These calculated values have been blurred a little, so none is exact

When F(O)-Al(Sc) in cubic Sc2O3 is calculated with approximate HSE, the binding energy of the complex ((Al(Sc)–F(O))^{0} from Al(Sc)^{0} + F(O)^{0}, energy cost of separating the pair) is 0.19 eV.

When Ga(i)-C(N) in GaN is calculated with approximate HSE, the binding energy of the complex (E_F at midgap, energy cost of separating the pair) is 2.37 eV.

When Sc(Hf)-Al(Zr) in ordered Hf0.5Zr0.5O2 (space group Pc) (alloy with ordered site occupancy) is calculated with approximate HSE (remark: the host may rearrange around Al_Zr–Sc_Hf(0); Al_Zr–Sc_Hf can rearrange into a lower defect), the binding energy of the complex ((Al(Zr)–Sc(Hf))^{0} from Al(Zr)^{0} + Sc(Hf)^{0}, energy cost of separating the pair) is 1.01 eV.

We ran approximate HSE on Ca(Al)-C(Al) in alpha-Al2O3 (space group R-3c) and found that its binding energy of the complex ((C(Al)–Ca(Al))^{-} from C(Al)^{0} + Ca(Al)^{-}, energy cost of separating the pair) is 0.32 eV.

When P on Si's site next to vanadium (V, which isn't a vacancy) on Si's site in 4H-SiC (space group P63mc) is calculated with approximate HSE, the binding energy of the complex ((P(Si)–vanadium(Si))^{2+} from P(Si)^{+} + vanadium(Si)^{+}, energy cost of separating the pair) is -0.44 eV.

We ran approximate HSE on V(W)-N(S) in 2H-WS2 (space group P63/mmc) and found that its binding energy of the complex (E_F at midgap, energy cost of separating the pair) is -0.5 eV.

We ran approximate HSE on V(Ga)-Zn(Ga) in InGaZnO4 (space group P2/m) (alloy with ordered site occupancy) (remark: the host may rearrange around Zn_Ga–v_Ga(0); the host may rearrange around v_Ga(0); v_Ga can rearrange into a lower defect) and found that its binding energy of the complex ((Zn(Ga)–V(Ga))^{0} from Zn(Ga)^{0} + V(Ga)^{0}, energy cost of separating the pair) is 1.02 eV.

When N on As's site next to a vacancy of Ga in zinc-blende GaAs (space group F-43m) is calculated with approximate HSE (remark: v_Ga can rearrange into a lower defect), the binding energy of the complex ((N(As)–V(Ga))^{3-} from N(As)^{0} + V(Ga)^{3-}, energy cost of separating the pair) is 0.23 eV.

We ran approximate HSE on Ga on Al's site next to Li on Al's site in wurtzite AlN (space group P63mc) and found that its binding energy of the complex ((Ga(Al)–Li(Al))^{0} from Ga(Al)^{0} + Li(Al)^{0}, energy cost of separating the pair) is -0.08 eV.

We ran approximate HSE on F(i)-Hf(Zr) in monoclinic ZrO2 (space group P21/c) (remark: Hf_Zr–F_i can rearrange into a lower defect; the host may rearrange around F_i(0); F_i can rearrange into a lower defect) and found that its binding energy of the complex ((Hf(Zr)–F(i))^{0} from Hf(Zr)^{0} + F(i)^{0}, energy cost of separating the pair) is -0.12 eV.

When Sn(C)-B(C) in cubic diamond (C) is calculated with approximate HSE, the binding energy of the complex (neutral defects, energy cost of separating the pair) is 1.59 eV.

We ran approximate HSE on As on Si's site next to interstitial F in alpha-quartz SiO2 (space group P3221) (remark: F_i can rearrange into a lower defect) and found that its binding energy of the complex (neutral defects, energy cost of separating the pair) is 4.55 eV.

When V(Te)-As(Te) in CdTe is calculated with approximate HSE, the binding energy of the complex (neutral defects, energy cost of separating the pair) is 0.92 eV.

We ran approximate HSE on N(i)-S(O) in m-HfO2 (remark: S_O–N_i(+1) can rearrange into a lower defect; S_O–N_i can rearrange into a lower defect; N_i can rearrange into a lower defect; a level of S_O–N_i may be missing) and found that its binding energy of the complex ((S(O)–N(i))^{+} from S(O)^{0} + N(i)^{+}, energy cost of separating the pair) is 1.16 eV.

When H(i)-Na(Zn) in ZnO is calculated with approximate HSE (remark: a level of Na_Zn may be missing), the binding energy of the complex ((Na(Zn)–H(i))^{0} from Na(Zn)^{-} + H(i)^{+}, energy cost of separating the pair) is 1.17 eV.

We ran approximate HSE on Co(i)-C(Si) in Si and found that its binding energy of the complex (E_F at the CBM, energy cost of separating the pair) is 0.2 eV.

We ran approximate HSE on Y(Ti)-Nb(Ti) in anatase TiO2 (space group I41/amd) and found that its binding energy of the complex ((Nb(Ti)–Y(Ti))^{0} from Nb(Ti)^{+} + Y(Ti)^{-}, energy cost of separating the pair) is 0.03 eV.

When V(As)-C(As) in AlAs is calculated with approximate HSE, the binding energy of the complex ((C(As)–V(As))^{2-} from C(As)^{-} + V(As)^{-}, energy cost of separating the pair) is -0.38 eV.

We ran approximate HSE on Nb(Ti)-F(O) in tetragonal SrTiO3 (remark: sensitive to the host's soft mode; the perfect host can distort, which the reference lacks) and found that its binding energy of the complex (E_F at the CBM, energy cost of separating the pair) is -0.58 eV.

When Sb on Sn's site next to interstitial H in rutile SnO2 (space group P42/mnm) is calculated with approximate HSE, the binding energy of the complex ((Sb(Sn)–H(i))^{2+} from Sb(Sn)^{+} + H(i)^{+}, energy cost of separating the pair) is -0.15 eV.

We ran approximate HSE on Ge(Si)-C(Si) in beta-Si3N4 and found that its binding energy of the complex ((C(Si)–Ge(Si))^{-} from C(Si)^{-} + Ge(Si)^{0}, energy cost of separating the pair) is 0.51 eV.

When Si on Hf's site next to Si on Hf's site in HfSiO4 (space group I41/amd) is calculated with approximate HSE, the binding energy of the complex ((Si(Hf)–Si(Hf))^{2-} from Si(Hf)^{-} + Si(Hf)^{-}, energy cost of separating the pair) is 2.94 eV.

When Al on La's site next to a vacancy of O in hexagonal La2O3 (space group P-3m1) is calculated with approximate HSE, the binding energy of the complex ((Al(La)–V(O))^{0} from Al(La)^{0} + V(O)^{0}, energy cost of separating the pair) is 0.19 eV.

When Zr(Ga)-Zn(Ga) in monoclinic Ga2O3 is calculated with approximate HSE, the binding energy of the complex (E_F at midgap, energy cost of separating the pair) is 0.58 eV.

When F(i)-V(Si) in zinc-blende Si0.5Ge0.5 (alloy with ordered site occupancy) is calculated with approximate HSE (remark: v_Si–F_i(-2) can rearrange into a lower defect; F_i can rearrange into a lower defect), the binding energy of the complex ((V(Si)–F(i))^{2-} from V(Si)^{-} + F(i)^{-}, energy cost of separating the pair) is 0.58 eV.

We ran approximate HSE on B on N's site next to a vacancy of N in h-BN (space group P63/mmc) (remark: B_N–v_N(-2) has rearranged away from the named sites) and found that its binding energy of the complex ((B(N)–V(N))^{2-} from B(N)^{-} + V(N)^{-}, energy cost of separating the pair) is 1.02 eV.